Learned estimates of DFT results for materials that may not exist (not simulated directly):

Calculations on Ni2SnO4 (P4122) with ML-r2SCAN+rVV10 yield a shear modulus G of 70 GPa.
Calculations on amorphous As33Ge11Se45S11 with ML-r2SCAN+D3 (remark: a learned potential made the glass) yield a form. energy of -0.08 eV atom⁻¹.
With ML-r2SCAN, we obtain for ZrO2 with a crystalline Y3Mg overlayer (remark: a learned potential made the glass) an unrelaxed work of separation of 4.54 J/m^2.
Calculations on Sr0.5Pb0.5Zr0.25Ti0.75O3/LaAlxLu1−xO3 (x = 0.75) grown on BiAl0.5Lu0.5O3(001) with an ML model of a dielectric-dependent hybrid + spin-orbit coupling (remark: this method failed a lab check) yield a barrier height for holes going from Sr0.5Pb0.5Zr0.25Ti0.75O3 to LaAl0.75Lu0.25O3 of 0.78 eV.
With ML-HSE06, we obtain for TlGaMo2O8 (Cm) a clamped-ion dielectric permittivity ε(∞) of 3.43.
Calculations on the (201) surface of Ni6O (P2221) with ML-r2SCAN yield a surface formation energy of 1.72 J/m^2.
With ML-r2SCAN and r2SCAN+rVV10, we obtain for Mg2SSe (I-42d) a clamped-ion dielectric permittivity ε(∞) of 4.03.
Calculations on amorphous Te28Ge22Se50 with ML-r2SCAN with HSE06's shift (remark: a learned potential made the glass; this method failed a lab check) yield a predicted Tauc gap of 1.13 eV.
With ML-r2SCAN with HSE06 band edges, we obtain for HfPt3 on GaAs(110) (remark: this method failed a lab check) a Schottky barrier to the conduction band of 0.59 eV.
Calculations on Sb on Si's site in BaSi2O5 (C2/c) with ML-HSE06 (remark: further charges may be stable) yield a (0/+) thermodynamic transition level above the valence band edge of 3.65 eV.
With ML-r2SCAN with HSE06 band edges, we obtain for Sn on AlGaN2(000-1) (remark: this method failed a lab check) a Schottky barrier to the conduction band of 2.17 eV.
With ML-r2SCAN+rVV10, we obtain for a-Si0.64B0.36OxNy (N/(N+O) = 0.32) (remark: a learned potential made the glass) an energy of formation from the elements of -2.15 eV atom⁻¹.
With ML-HSE06, we obtain for Nd3SO6(ScO3) (P63) (remark: 4f levels left out) a predicted electronic band gap of 5.95 eV.
With ML-r2SCAN+rVV10, we obtain for a (112) slab of In4AsTe3 (I4/mmm) a surface formation energy of 0.46 J/m^2.
Calculations on a-Ga55Sb20Se25 with ML-r2SCAN+rVV10 (remark: a learned potential made the glass) yield a ρ of 5.35 g/cc.
With ML-r2SCAN, we obtain for LaGaWO6 (I4mm) a shear modulus G of 67 GPa.